Learned estimates of DFT results for real and hypothetical materials (not simulated directly):

Ba4LaMn3O10 (No. 38) by ML-DFT-HSE06 -> estimated band-gap energy 2.17 eV